A fitted model's guesses for known or invented materials (not first-principles results):

With ML-r²SCAN+rVV10, we obtain for amorphous Zr70Y16Hf8Te6 oxide (remark: a learned potential made the glass) a Young's modulus E of 130 GPa.

Calculations on a (112) slab of Ag3 Ba2 Sb4 Sn1 (P-4m2, #115) with ML-RPBE yield a RPBE adsorption energy of O of 0.39 eV.